{"formula": "RbCd(OCN)3", "sg": "Pnma", "xc": "ML-HSE06", "estimated minimum direct energy gap [eV]": 5.80}